Estimated by a model fitted to DFT

Compound	Theory	Work of separation [J/m²]
P-421c Pd4Se(110) on R-3c LaCuO3(11-20)	ML-r2SCAN+rVV10	2.29
Co₂FeSi(111)/Th(100) stack	ML-r2SCAN+rVV10	3.56